A fitted model's guesses for known or invented materials

1. C$_{36}$H$_{30}$Ge$_2$O$_2$ (space group P$\bar{1}$), point defect F$_{O}$: ML-r2SCAN with HSE06 band edges (remark: further charges may be stable) donor level (+1/0) above E$_v$ 1.22 eV
2. Ca$_2$ZrZn$_3$O$_7$ (space group C2/c), point defect Ti$_{Zn}$: ML-DD-RSH-CAM (remark: further charges may be stable) donor level (+1/0) above E$_v$ 5.46 eV